# ML estimates for materials that may not exist (not simulated directly)

Calculations on amorphous Co60B27Si13 with ML-r2SCAN (remark: a learned potential made the glass; the modulus is about 15% above a fully relaxed glass's) yield a Young's modulus of 207 GPa. Calculations on a P atom occupying a S lattice site in In$_{4}$Li$_{4}$Mg$_{3}$S$_{20}$Zn$_{9}$ (space group P1, #1) with an ML model of the study of a defect (r²SCAN+rVV10, against HSE06's band edges) (remark: further charges may be stable) yield a defect's formation energy in mid-gap, under the growth that favours it of 1.3 eV. With ML-r²SCAN+rVV10, we obtain for amorphous In10Ga90 (remark: a learned potential made the glass) a formation energy of 0.1 eV/atom. Calculations on BKO$_{8}$P$_{2}$Sr (space group Cc, #9) with ML-r2SCAN yield a hole mass of 18 m_e. With ML-r2SCAN, we obtain for the KLiSc$_{2}$Te$_{4}$(001) surface (space group Cmcm, #63) an ionization potential of 4.8 eV. With ML-r2SCAN, we obtain for the Pd$_{3}$Tl(10-13) surface (space group P6$_{3}$/mmc, #194) a surface energy of 1.2 J/m2. With ML-r2SCAN, we obtain for La$_{2}$Pt$_{5}$Zn$_{3}$ (space group Ibam, #72) a plasma frequency of 2.9 eV. Calculations on a-Ge$_{0.27}$Si$_{0.03}$Te$_{0.31}$Se$_{0.39}$ with ML-r2SCAN (remark: a learned potential made the glass) yield a static dielectric constant of 13.